Machine-learning estimates, not calculations

Crystal, Method, Work of separation (WoS) [J/m^2]
Cr2AlC (0001)/TiAl (101) interface, ML-predicted r2SCAN+rVV10, 5.3
NbB (010)/CoAl (100) interface, ML-predicted r2SCAN+rVV10, 5.5